Machine-learning estimates, not calculations

Task: estimate the ML-predicted r2SCAN+rVV10 result for rhombohedral Ca2AsI (10-11)/cubic AlP (110).
Answer: work of separation 0.53 J/m²

Task: estimate the ML-predicted r2SCAN+rVV10 result for orthorhombic Cr3C2 (001)/monoclinic ZrSe3 (001) (remark: this method failed a lab check: work of separation).
Answer: work of separation 2.08 J/m²

Task: estimate the ML-predicted r2SCAN+rVV10 result for bct In (101)/cubic BaMoO3 (100).
Answer: work of separation 1.16 J/m²

Q: What does ML-predicted r2SCAN+rVV10 give for cubic ScPt3 (110)/cubic CaO (100) (remark: this method failed a lab check: work of separation)?
A: The work of separation is 1.2 J/m².

Task: estimate the ML-predicted r2SCAN+rVV10 result for hexagonal Zr (10-10)/tetragonal MoB (001).
Answer: work of separation 4.58 J/m²

Q: What does ML-predicted r2SCAN+rVV10 give for C-type Lu2Si2O7 (110)/tetragonal K2PtCl4 (111)?
A: The work of separation is 0.44 J/m².

Q: What does ML-predicted r2SCAN+rVV10 give for D019 Ti3Al (0001)/tetragonal MoO2 (101)?
A: The work of separation is 4.38 J/m².

Q: What does ML-predicted r2SCAN+rVV10 give for hexagonal NbSe2 (0001)/cubic RbCl (100) (remark: this method failed a lab check: work of separation)?
A: The work of separation is 0.25 J/m².

Task: estimate the ML-predicted r2SCAN+rVV10 result for tetragonal PdHg (101)/wurtzite-kesterite Ag2ZnSiS4 (010) (remark: this method failed a lab check: work of separation).
Answer: work of separation 0.82 J/m²

Q: What does ML-predicted r2SCAN+rVV10 give for P-6m2 WC(10-10) on P63/mmc Re(0001)?
A: The work of separation is 5.65 J/m².

Q: What does ML-predicted r2SCAN+rVV10 give for C49 ZrSi2 (001)/cubic Y2Ti2O7 (100) (remark: this method failed a lab check: work of separation)?
A: The work of separation is 1.16 J/m².

Q: What does ML-predicted r2SCAN+rVV10 give for NaCl-type PaN (111)/tetragonal MgH2 (100) (remark: this method failed a lab check: work of separation)?
A: The work of separation is 2.01 J/m².

Q: What does ML-predicted r2SCAN+rVV10 give for C2/m Ga4GeO8(20-1) on Fm-3m K2S(111)?
A: The work of separation is 0.49 J/m².

Q: What does ML-predicted r2SCAN+rVV10 give for cubic VH2 (111)/tetragonal MgH2 (100) (remark: this method failed a lab check: work of separation)?
A: The work of separation is 1.43 J/m².

Task: estimate the ML-predicted r2SCAN+rVV10 result for trigonal Er2O2Se (01-11)/spinel MgSc2S4 (100).
Answer: work of separation 0.71 J/m²

Q: What does ML-predicted r2SCAN+rVV10 give for Ce (001) on a Sr2TiO4 (001) (K2NiF4 structure) substrate (remark: this method failed a lab check: a work of adhesion's change between two substrates)?
A: The work of separation is 1.48 J/m².